Surrogate-model predictions

| Crystal | Space group | Case | Method | Remark | Result |
|---|---|---|---|---|---|
| wurtzite AlN | - | nearest-neighbor pair of interstitial Li and Si on the Al site | ML-predicted HSE06 | - | Fermi-level-dependent binding energy at the conduction band's bottom 1.3 eV |
| ceria (CeO₂) | - | Sc dopant on a Ce site paired with vanadium in an interstitial position | surrogate DFT-HSE06 | - | pairing energy (Sc_{Ce}⁻ + vanadiumᵢ⁺ -> (Sc_{Ce}–vanadiumᵢ)⁰, positive means attraction) 1 eV |
| InP | F-43m | C on interstitial sites [-2], zinc-blende | estimated HSE06 | - | activation energy for migration 1.33 eV |
| HfSiO4 | I41/amd | Cu on Si's site next to La on Si's site | ML-HSE06 | shallow levels aren't counted | transition level above valence band (0/-1) 1.53 eV |
| 2H-moly disulfide | - | Cu interstitial defect next to a vanadium interstitial defect | ML-predicted DFT-HSE06 | - | binding energy (positive if they attract) (Cu_i(+1) + vanadium_i(+2) → Cu_i–vanadium_i(+3)) -0.51 eV |
| β-Ga2O3 | - | single Be interstitial directly beside the V_Ga defect | ML-HSE06 | shallow levels aren't counted | transition level for +1/0 relative to the VBM 0.85 eV |
| monoclinic HfO2 | - | Sc on Hf's site next to Te on O's site | surrogate HSE06 | - | charge-conserving binding energy for Sc_Hf(-1) + Te_O(+6) → Sc_Hf–Te_O(+5) 2.17 eV |
| alpha-quartz SiO2 | - | Ca_Si-Mg_Si pair | estimated HSE06 | shallow levels aren't counted | E(-2/-4) − E_VBM 5.03 eV |
| C | - | vacancy-assisted Cd on C sites (with V_C) [-2], diamond-cubic | estimated r2SCAN | - | energy barrier for diffusion (excluding formation) 9.29 eV |
| 3C-SiC | - | Au in place of one C atom paired with Be at a C site | surrogate HSE06 | - | defect-pair binding energy for Au_C(-1) + Be_C(-1) → Au_C–Be_C(-2) 1.14 eV |
| zinc-blende GaAs | - | V_As vacancy next to interstitial F | ML-HSE06 | shallow levels aren't counted | +2/0 thermodynamic level (from VBM) 0.27 eV |
| 2H-WSe2 | - | Na replacing a W atom paired with a K interstitial | surrogate HSE06 | shallow levels aren't counted | thermodynamic charge transition level (-2/-3) from the valence band 1.12 eV |
| beta-Si3N4 | P63/m | Na replacing a Si atom next to P on the Si site | estimated HSE06 | shallow levels aren't counted | ε(-2/-4) − E_V 5.34 eV |
| diamond cubic Si | - | O occupying one Si site paired with an extra C atom between lattice sites at nearest-neighbour distance | ML-predicted HSE06 | shallow levels aren't counted | E(+1/0) − E_VBM 0.26 eV |
| In0.5Ga0.5As, with In and Ga in alternate (001) planes (the real alloy is mostly random) | - | +2 state of Ni on interstitial sites | ML-estimated r2SCAN | - | migration enthalpy 0.56 eV |
| α-Al2O3 | - | complex of a vacant Al site and interstitial Ni | surrogate HSE06 | - | binding energy (positive if they attract) (v_Al(-3) + Ni_i(0) → v_Al–Ni_i(-3)) 1.14 eV |
| cubic BN | - | Ge_B-Mg_B pair | surrogate HSE06 | - | neutral-state association energy 5.65 eV |
| monoclinic ZrO2 | - | B on Zr's site next to S on O's site | ML-HSE06 | - | reaction energy gain for B_Zr(-1) + S_O(+6) → B_Zr–S_O(+5) 4.47 eV |
| rutile GeO2 | P42/mnm | single B atom replacing Ge and H at an interstitial site on neighbouring sites | surrogate HSE06 | shallow levels aren't counted | transition level above valence band (+1/0) 0.13 eV |
| rhombohedral LaAlO3 | R-3c | In_Al-S_O pair | ML-HSE06 | - | energy released by the reaction In_Al(0) + S_O(+2) → In_Al–S_O(+2) 0.2 eV |
| ZnSe | F-43m | +2 state of interstitial Ba atoms, zinc-blende | estimated r2SCAN | - | kinetic barrier to long-range diffusion 1.09 eV |
| HfZrO4 | Pc | Fe-on-Hf substitution immediately neighbouring the Be_Hf substitutional defect, an ordered alloy | ML-estimated HSE06 | shallow levels aren't counted | CBM-referenced depth of ε(+2/+1) 4.99 eV |
| ZrSiO4 | I41/amd | Be on Zr's site next to P on Si's site | surrogate HSE06 | - | complex binding energy for total charge +2 0.17 eV |
| zinc-blende ZnTe | - | Zr_int in the +1 charge state | ML-estimated r2SCAN | - | migration barrier 1.59 eV |
| germanium | - | substitutional Nb on the Ge sublattice paired with Pt at a Ge site | ML-predicted HSE06 | shallow levels aren't counted | 0/-1 level relative to the VBM 0.45 eV |
| zinc-blende GaSb | - | nearest-neighbor pair of gallium on the antimony site and a boron atom occupying a gallium site | estimated HSE06 | shallow levels aren't counted | charge transition level (0/-1) below the conduction band minimum 0.65 eV |
| cubic Y2O3 | Ia-3 | O vacancy beside Mg at an Y site | ML-estimated HSE06 | shallow levels aren't counted | ε(0/-1) referenced to the valence band edge 4.72 eV |
| cuprite Cu2O | - | nearest-neighbor pair of an extra, interstitial N atom and substitutional F on the O sublattice | estimated HSE06 | - | binding energy (positive if they attract) (between neutral defects) 1.43 eV |
| MgO | Fm-3m | 1NN complex of the Sn-on-Mg substitution with the C-on-O substitution | ML-predicted HSE06 | - | fixed-charge binding energy (q = +4) -0.69 eV |
| bixbyite In2O3 | Ia-3 | Ca atom occupying an In site paired with a F interstitial | estimated HSE06 | shallow levels aren't counted | 0/-1 ionization level above the VBM 0.9 eV |
| SiGe, ordered as zinc blende (the real alloy is random) | - | In_Si-In_Si pair | ML-estimated HSE06 | - | fixed-charge binding energy (q = -2) -0.37 eV |
| CdTe | F-43m | Hf_Cd with a neighbouring V_Cd in charge state -2, zinc-blende | surrogate r2SCAN | - | migration energy 1.39 eV |